Compound	Symmetry	System	Method	Remark	Result
Sr₅Ca₁₅Pd₆Rh₄	P3̄m1	-	ML-DFT (r2SCAN)	-	bulk modulus 32.7 GPa
RbMgBr₂Cl	Pnma	-	ML-DD-RSH-CAM with spin-orbit coupling	-	estimated band gap 6.80 eV
Sm₃ThTi₃NbPt₂₄	P3m1	neutral Ti vacancy, Ti-rich regime	ML-DFT (r2SCAN)	-	defect formation energy 3.69 eV
Ag₂Zn₆Al	Cm	-	ML-DFT (r2SCAN)	-	estimated band gap 0.00 eV
Y₅Sn₃–β-Ga₂O₃(2̄01) interface	-	-	ML-r²SCAN with HSE06 band edges	this method failed a lab check	electron barrier -0.20 eV
Y3Si4	Cmcm	-	ML-DFT (r2SCAN)	-	energy of formation -0.75 eV/atom
amorphous Si67Y30Ti3 oxynitride with 12% N	-	-	ML-DFT (r2SCAN)	a learned potential made the glass	formation energy -2.94 eV/atom
Ce₂Al₈V₅Co₂Ge₂Ru₂	Cmm2	-	ML-DFT (r2SCAN)	-	plasma frequency 1.47 eV
Os(0001) coating on TiO2-terminated SrTiO₃(001) (cubic perovskite type)	-	-	ML-r²SCAN+rVV10 with HSE06 band edges	-	electron barrier 0.44 eV
Mg₇C₂N₂	Fd3̄m	-	ML-hybrid DFT (HSE06)	-	energy of formation -0.19 eV/atom
In₀.₅Al₀.₀₆₂₅Ga₀.₄₃₇₅As/GaPSb (Sb content 75%), coherently strained to (001)-oriented InP	-	-	ML-HSE06 + spin-orbit coupling	this method failed a lab check	electron barrier from the first layer into the second 0.66 eV
MgTe	P63/mmc	Zr on Mg's site	ML-r²SCAN+rVV10 with HSE06 band edges	further charges may be stable	transition level above valence band (+1/0) 1.25 eV